Approximate values from a learned model for real and hypothetical materials

A neutral selenium vacancy in NbAsSe [P4/nmm] (Se-rich regime) was studied in ML-DFT-r2SCAN, where its formation energy equals 2.4 eV.

Within ML-DFT-r2SCAN, a neutral magnesium vacancy in MgGeAsP [Cc] (Mg-rich regime) is found to have a formation energy of 3.8 eV.

A neutral oxygen vacancy in mercury nickel tungsten oxide (Hg2Ni3WO8) [P4_332] (O-rich regime) was studied in ML-r²SCAN+U, where its formation energy equals 2.3 eV.

A neutral Ru vacancy in CeNbRu2 [P4/mmm] (Ru-rich) was studied in ML-DFT-r2SCAN, where its formation energy equals 1.1 eV.

Within ML-DFT-r2SCAN, a neutral barium vacancy in Ba2TiSi2O8 [P4bm] (Ba-rich regime) is found to have a formation energy of 11.1 eV.

Within ML-DFT-r2SCAN, a neutral oxygen vacancy in potassium bismuth magnesium oxide (K16BiMg15O48) [Pm] (O-rich regime) is found to have a formation energy of -0.4 eV.

Within ML-DFT-r2SCAN, a neutral hafnium vacancy in Fe2Hf7 intermetallic [Fmmm] (Hf-rich regime) is found to have a formation energy of 2.5 eV.

A neutral oxygen vacancy in Hf3Nb2V6PbO28 [Pa-3] (O-rich regime) was studied in ML-DFT-r2SCAN, where its formation energy equals 2.6 eV.

Within ML-DFT-r2SCAN, a neutral Sr vacancy in SrCaGe [P4/nmm] (Sr-rich) is found to have a formation energy of 2.5 eV.

A neutral copper vacancy in copper indium yttrium selenide (CuInY4Se8) [F-43m] (Cu-rich regime) was studied in ML-DFT-r2SCAN, where its formation energy equals 0.6 eV.

A neutral selenium vacancy in neodymium promethium thulium selenide (Nd4PmTm3Se8) [R-3m] (Se-rich regime) was studied in ML-r²SCAN+rVV10, where its formation energy equals 4.6 eV.

A neutral arsenic vacancy in aluminum chromium arsenide (Al7CrAs8) [F-43m] (As-rich regime) was studied in ML-r²SCAN+rVV10, where its formation energy equals 3.3 eV.

A neutral boron vacancy in zirconium iron boride (ZrFe4B4) [P4_2/nmc] (B-rich regime) was studied in ML-DFT-r2SCAN, where its formation energy equals 1.8 eV.

A neutral oxygen vacancy in strontium lanthanum copper oxide (Sr17La9Cu8O38) [P4/nbm] (O-rich regime) was studied in ML-DFT-r2SCAN, where its formation energy equals 2.6 eV.

A neutral magnesium vacancy in Pd2Mg5 intermetallic [C2/c] (Mg-rich regime) was studied in ML-DFT-r2SCAN, where its formation energy equals 1.4 eV.

A neutral gold vacancy in In3Te4Ir2Au2 [Cm] (Au-rich regime) was studied in ML-DFT-r2SCAN, where its formation energy equals 0.4 eV.